Estimated by a model fitted to DFT

Calculations on a film of YH$_2$(110) (Fm$\bar{3}$m) on MoGe$_2$(101) (Pnma) with estimated r2SCAN+rVV10 yield an ideal work of separation of 2.2 J m-2.
Calculations on R-3m KDyS2(0001) on P4/nmm AgLaOS(001) with estimated r2SCAN+rVV10 yield an ideal work of separation of 1 J m-2.